These calculated values have been blurred a little, so none is exact

{"formula": "zinc-blende GaAs", "sg": "F-43m", "case": "As_Ga-Zn_Ga pair", "xc": "approximate HSE06", "ε(+1/0) referenced to the valence band edge [eV]": 0.71}